Values estimated by a neural network for possibly hypothetical materials (not first-principles results):

an ML model of a learned potential run on amorphous Ta58Al28Si10Sc4 oxide finished: mass density = 5.46 g cm⁻³
ML-HSE06 with spin–orbit coupling run on InAs0.9375P0.0625/Cd0.375Mg0.625S0.4375Se0.5625 on InP(001) (remark: this method failed a lab check) finished: band offset CBM(second layer) − CBM(first layer) = 0.79 eV
ML-r2SCAN+D3 run on amorphous As45S12Si11Te32 (remark: a learned potential made the glass) finished: formation energy per atom (ΔEf) = 0.01 eV/atom
ML-r2SCAN+rVV10 run on (0001) As2Te2S surface (No. 166) finished: VBM depth below vacuum = 5.04 eV